Surrogate-model predictions

ML-r²SCAN+rVV10 gives Al(111) on ZrSiO4(101) (zircon structure) (remark: this method failed a lab check: a work of adhesion's change between two substrates) a reversible work per unit area to separate the interface into two free surfaces of 1.15 J/m².
ML-r²SCAN+rVV10 gives I4/mcm Zr2Si(001) on Immm V3B4(001) a work per unit area to separate the interface into two free surfaces of 5.33 J/m².